To the reader: each result here is what a machine-learned model estimates the named functional would give, not a calculation or measurement. Some random noise has been added.

Evaluating the overall binding energy for a monovacancy with one Se and three Zn substituted in its first shell in diamond-cubic Ge (remark: all defects neutral) with ML-predicted HSE06 gives 5.0 eV.
We consider interstitial Li next to interstitial W in diamond-cubic Ge (Fd-3m), for which the ML-predicted HSE06 binding energy (positive if they attract) (between neutral defects) is about 0.62 eV.
In the case of interstitial vanadium next to interstitial Zn in zinc-blende SiGe (F-43m, an ordered alloy), the Eb for neutral defects (positive means attraction) from ML-predicted HSE06 is 1.06 eV.
The ML-predicted HSE06 binding energy (positive if they attract) (between neutral defects) for P on Si's site next to Sr on Si's site in diamond cubic Si (Fd-3m) is 2.06 eV.
Going by ML-predicted HSE06, the neutral-interstitial binding energy for the dopant-decorated vacancy Al3V in silicon-I after capturing Ag at an interstitial site should be 3.3 eV.
For the Be4V complex in Si-I with the Ta_i defect attached (remark: all defects neutral), the incremental interstitial binding energy expected from ML-predicted HSE06 is 2.8 eV.
ML-predicted HSE06 | a complex of one vacancy and one Sb and two C on adjoining lattice sites in diamond-cubic Ge (Fd-3m) (remark: all defects neutral) | total cluster binding energy | 2.0 eV
The ML-predicted HSE06 result for the trap binding energy (last interstitial only, all species neutral, positive if trapped) of an interstitial F atom added to a dopant-vacancy complex of composition Ga3V in diamond cubic Si (Fd-3m) is 2.94 eV.
For the complex formed when an extra Ag atom between lattice sites joins the dopant-decorated vacancy Be4V in diamond cubic Si (Fd-3m), the ML-predicted HSE06 neutral-interstitial binding energy is 2.7 eV.
In this work, the association energy (isolated defects minus complex) for neutral pair from neutral constituents for the Liᵢ–Ru_Si pair in elemental silicon at the ML-predicted HSE06 level is 1.3 eV.
